crystal & space group & case & functional & remark & result \\
\hline
amorphous Ta61La34Hf5 oxide & - & - & ML-r²SCAN with HSE06's shift & a learned potential made the glass; this method failed a lab check & estimated Tauc bandgap E$_g$ 4.94 eV \\
orthorhombic Dy$_2$ZnS$_4$ (100) & Pnma, orthorhombic & from the bulk band edges & ML-HSE06 & 4f levels left out & ionization potential (IP) 7.21 eV \\
junction between indium arsenide and Al$_{0.625}$In$_{0.375}$Sb grown on InP(110) & - & - & ML-HSE06 + SOC & this method failed a lab check & electron barrier from InAs into In$_{0.375}$Al$_{0.625}$Sb 0.82 eV \\
Cu$_3$Au(111) on a bismuth oxide (010) substrate & - & - & ML-r²SCAN+rVV10 with HSE06 band edges & - & n-type barrier height 1.33 eV \\
orthorhombic SiGe$_6$ & Pnnm, orthorhombic & V$_{Ge}$ & ML-HSE06 & further charges may be stable & (0/1-) acceptor level above the valence band 0.32 eV \\
Ta6GeBi & I4/mmm & - & ML-r2SCAN & - & B$_0$ 117 GPa \\
orthorhombic CdZn$_2$Te$_3$ & Cmc2$_1$, orthorhombic & - & ML-r2SCAN & - & isotope-pure κ$_{ph}$ at T = 300 K, averaged over directions (BTE, r2SCAN) 6.1 W/(m·K) \\
rhombohedral Ta$_{15}$Nb$_2$ZnC$_{17}$ & R$\bar{3}$m, rhombohedral & - & ML-r2SCAN & - & estimated electronic band gap 0.00 eV \\
rhombohedral RbGeF$_3$ & R3m, rhombohedral & - & ML-r2SCAN & - & estimated electronic band gap 4.19 eV \\
zinc(0001) contact to monolayer germanium selenide & - & - & ML-r²SCAN+rVV10 with HSE06 band edges & this method failed a lab check & n-type barrier height 0.81 eV \\
Na2BeSnS4 & Pmn21 & - & ML-r2SCAN & without LO-TO splitting & maximum zone-center phonon frequency (no LO-TO splitting) 539 cm⁻¹ \\
rhombohedral Na$_2$Ba$_5$Mg$_3$H$_{18}$ & R$\bar{3}$, rhombohedral & - & ML-r2SCAN & - & G-modulus 23.8 GPa \\